# Properties predicted by machine learning for real and hypothetical materials (not calculations)

[ML-DD-RSH-CAM] gallium trifluoride [P4/nmm], V_F (remark: further charges may be stable): transition level above valence band (0/-1) = 8.9 eV
[ML-r2SCAN meta-GGA] MoV [Cmmm], (112) surface: surface energy = 3.2 J/m2
[ML-r2SCAN with hybrid band edges] amorphous Sm2O3/3C-SiC insulator-semiconductor interface (remark: a learned potential made the glass; this method failed a lab check; 4f levels left out): electron barrier = 2.5 eV
[ML-r2SCAN+rVV10] two-layer CoIS slab (remark: this method failed a lab check): work of separation = 0.31 J/m²
[ML-r2SCAN+rVV10] AgBaSSe2Y [Cmcm]: hole mass = 0.7 m_e
[ML-r2SCAN meta-GGA] Ag4Ga3Sr2Zn [P-4m2]: energy of formation = -0.3 eV/atom
[ML-r2SCAN meta-GGA] AsCaPt3 [P4/nmm], (001) surface: adsorption energy of NH3 by r2SCAN = -1.0 eV
[ML-r2SCAN meta-GGA] amorphous Mg43Si32Al25 oxide (remark: a learned potential made the glass): predicted gap with tail states = 4.1 eV